Machine-learning estimates, not calculations

## Fm-3m TiN(100) on R-3m Bi(0001)
ML-r²SCAN+rVV10 results
work of separation: 0.6 J m-2

## P63/mmc MoS2(0001) on R-3m Ba3As2O8(0001)
ML-r²SCAN+rVV10 results
work of separation: 0.3 J m-2

## Cmcm Nb2B3(111) on P4/mmm FeNi(101)
ML-r²SCAN+rVV10 results
work of separation: 3.8 J m-2

## Pm-3m FeRh(100) on Pm-3m VIr3(100)
ML-r²SCAN+rVV10 results
work of separation: 5.3 J m-2